Surrogate-model predictions

Task: estimate the ML-HSE06 result for a sulfur atom occupying an oxygen lattice site next to interstitial vanadium in monoclinic HfO<sub>2</sub> (#14).
Answer: binding energy of the complex (energy released on pairing) for Fermi level at the conduction band minimum 0.59 eV

Q: What does ML-HSE06 give for As_int [+1] in GaN (wurtzite)?
A: The migration enthalpy is 0.98 eV.

Task: estimate the estimated HSE06 result for the Fe_Ga-Te_Sb pair in GaSb-I.
Answer: neutral complex dissociation energy 1.25 eV

Q: What does ML-predicted HSE06 give for substitutional Si on the O site adjacent to a single Al atom replacing Ti in anatase TiO2 (I41/amd)?
A: The energy released by the reaction Al_Ti(-1) + Si_O(0) → Al_Ti–Si_O(-1) is 0.46 eV.

Q: What does ML-HSE06 give for interstitial Li next to F at an interstitial site in monoclinic ZrO2 (P21/c)?
A: The equilibrium binding energy at the host's own trapped hole's level is 0.09 eV.

Q: What does ML-HSE06 give for the K_Si-C_i complex in 4H-SiC?
A: The binding energy (positive if they attract) (Fermi level at mid-gap) is 3.22 eV.

Q: What does ML-estimated r2SCAN give for Mn_Sn + V_Sn complex in the -3 charge state in SnO2 (rutile)?
A: The migration enthalpy is 3.15 eV.

Q: What does surrogate HSE06 give for Te on O's site next to Y on Zn's site in B4 ZnO?
A: The energy gain upon Te_O(0) + Y_Zn(+1) → Te_O–Y_Zn(+1) is 0.03 eV.

Q: What does estimated HSE06 give for the Mn_i defect with Se on the Si sublattice as its nearest neighbour in silicon (remark: shallow levels aren't counted)?
A: The thermodynamic charge transition level (+1/0) from the valence band is 1.05 eV.

Task: estimate the surrogate HSE06 result for the Li_C-V_C pair in diamond.
Answer: energy lowering upon pairing, Li_C(-2) + v_C(-1) → Li_C–v_C(-3) 6.01 eV

Task: estimate the estimated r2SCAN result for the +4 state of the interstitial Zr atom in ZnSe (F-43m) (zinc-blende).
Answer: migration enthalpy 1.84 eV

Task: estimate the surrogate HSE06 result for the Ga_P substitutional defect immediately neighbouring Al occupying one In site in zinc-blende InP.
Answer: pair binding energy (Al_In(0) + Ga_P(-2) → Al_In–Ga_P(-2)) -0.04 eV

Q: What does estimated HSE06 give for the N_O-Sn_Ga pair in β-Ga2O3 (C2/m) (remark: shallow levels aren't counted)?
A: The position of the +2/+1 level above the VBM is 1.1 eV.

Q: What does ML-predicted HSE06 give for the Mg_Ga-Ni_Ga complex in zinc-blende GaAs?
A: The defect-pair binding energy for Mg_Ga(-1) + Ni_Ga(-1) → Mg_Ga–Ni_Ga(-2) is -0.24 eV.

Q: What does surrogate HSE06 give for a nearest-neighbor pair of P in place of one Zr atom and C on the Zr site in HfZrO4 (Pc) (an ordered alloy)?
A: The binding energy for C_Zr(0) + P_Zr(-1) → C_Zr–P_Zr(-1) is 1.59 eV.

Task: estimate the surrogate r2SCAN result for Ni_int, q = +3 in Al2O3 (corundum).
Answer: migration enthalpy 3.33 eV

Task: estimate the estimated HSE06 result for an O atom occupying a N site next to W on the B site in bulk hexagonal BN (remark: shallow levels aren't counted).
Answer: +3/+2 charge-state transition energy above the VBM 0.46 eV

Q: What does estimated HSE06 give for an empty Te lattice site paired with As occupying one Zn site at nearest-neighbour distance in zinc-blende ZnTe?
A: The complex binding energy, As_Zn(+1) + v_Te(+2) → As_Zn–v_Te(+3) is -0.37 eV.

Task: estimate the ML-predicted HSE06 result for O on the Ge sublattice paired with the Ga-on-Ge substitution at nearest-neighbour distance in rutile GeO2.
Answer: binding energy of the pair in charge state -1 0.32 eV

Q: What does surrogate HSE06 give for a N_i interstitial beside substitutional Mn on the Mo sublattice in 2H-MoS2 (P63/mmc)?
A: The fixed-charge binding energy (q = +1) is 0.49 eV.

Task: estimate the estimated HSE06 result for the O_N-Zr_Al pair in wurtzite AlN.
Answer: Fermi-level-dependent binding energy at the conduction band's bottom 1.5 eV

Q: What does ML-estimated HSE06 give for a vacancy of Y next to interstitial C in bixbyite Y2O3 (remark: shallow levels aren't counted)?
A: The E(+2/+1) − E_VBM is 1.09 eV.

Task: estimate the ML-r2SCAN result for Zn_i carrying total charge 0 in Si3N4 (β-phase).
Answer: migration enthalpy 0.12 eV

Q: What does surrogate HSE06 give for interstitial Ta diffusion in BAs (F-43m) (zinc-blende, charge +2)?
A: The kinetic barrier to long-range diffusion is 2.73 eV.